Surrogate-model predictions

crystal & symmetry & system & theory & binding energy of the complex for Fermi energy at the valence band edge (positive = bound) [eV] \\
\hline
wurtzite AlN & P63mc & Hf on Al's site next to Mn on Al's site & estimated DFT-HSE06 & -1.06 \\